Estimated by a model fitted to DFT

formula, method, remark, interfacial work of separation [J/m²]
Ag2ZnSiO4(010) (Pc)/MgGeAs2(110) (I-42d), ML-r²SCAN+rVV10, -, 1.06
Ti3AlC(100) (Pm-3m)/ZnAl2Te4(100) (I-4), ML-r²SCAN+rVV10, this method failed a lab check: work of separation, 1.55
CaSO4(100) (Cmcm)/Ge(111) (Fd-3m), ML-r²SCAN+rVV10, -, 0.38
NdRhO3(001) (Pnma)/GdScO3(001) (Pnma), ML-r²SCAN+rVV10, -, 3.36
P6/mmm YB2(10-10) on R-3m PdCoO2(01-12), ML-r²SCAN+rVV10, -, 3.92
Ni(111) on a C49-structured HfSi2(111) substrate, ML-r²SCAN+rVV10, "this method has passed no lab check, and failed one on pairs that react", 4.06
Fm-3m TaC(100) on I4/mcm Ni2B(101), ML-r²SCAN+rVV10, -, 3.78
NbN(10-12) (P-6m2)/ZrIr3(100) (Pm-3m), ML-r²SCAN+rVV10, -, 5.22
Pt(110) (Fm-3m)/Sr3Ti2O7(001) (I4/mmm), ML-r²SCAN+rVV10, this method failed a lab check: work of separation, 1.9
Pnma SrNbO3(010) on Pm-3n Nb3Au(100), ML-r²SCAN+rVV10, -, 2.7
FeSe2(010) (Pnnm)/BaTiO3(010) (Amm2), ML-r²SCAN+rVV10, -, 0.46
Pm-3m MgPd(100) on P42/mnm RuO2(101), ML-r²SCAN+rVV10, -, 2.82